## La$_{2}$CoAu intermetallic in Amm2
ML-r2SCAN meta-GGA results
average linear thermal expansion coefficient at 300 K: 12.3 ppm/K